Output of a DFT surrogate for materials that may not exist:

With ML-r²SCAN+rVV10, we obtain for Rh(001) on a W₅Si₃(101) (W5Si3 type) substrate (remark: this method failed a lab check) an interfacial work of separation of 5.34 J/m2.

With ML-r²SCAN+rVV10, we obtain for Co(0001) on a SnO₂(100) (rutile type) substrate (remark: this method failed a lab check) an interfacial work of separation of 1.94 J/m2.

With ML-r²SCAN+rVV10, we obtain for Ir(111) on a B-terminated ZrB₂(0001) (aluminium diboride type) substrate (remark: this method failed a lab check) an interfacial work of separation of 5.02 J/m2.

Calculations on Fe(110) on a Si-terminated Ti₃SiC₂(0001) (312 MAX type) substrate with ML-r²SCAN+rVV10 (remark: this method failed a lab check) yield an interfacial work of separation of 4.39 J/m2.

With ML-r²SCAN+rVV10, we obtain for Al3Sc(111) on PdSi(111) (MnP structure) (remark: this method failed a lab check) an interfacial work of separation of 2.48 J/m2.

With ML-r²SCAN+rVV10, we obtain for Ru(0001) on a NbC(001) (rock salt type) substrate (remark: this method failed a lab check) an interfacial work of separation of 3.71 J/m2.

With ML-r²SCAN+rVV10, we obtain for Co(0001) on a HfO₂(110) (polar orthorhombic hafnia structure) substrate (remark: this method failed a lab check) an interfacial work of separation of 1.76 J/m2.

With ML-r²SCAN+rVV10, we obtain for Pd(001) on a TiC(001) (rock salt type) substrate (remark: this method failed a lab check) an interfacial work of separation of 3.29 J/m2.